Approximate values from a learned model for real and hypothetical materials (not simulated directly).

Ge/Si0.46875Ge0.53125 on InP(110) by ML-HSE06 + SOC (remark: this method failed a lab check) → VBO (Ge − Si0.46875Ge0.53125) 0.27 eV
amorphous NiAsSe (atomic ratio Ni:As:Se = 11:47:42) by ML-r²SCAN (remark: a learned potential made the glass) → static dielectric constant ε0 13.2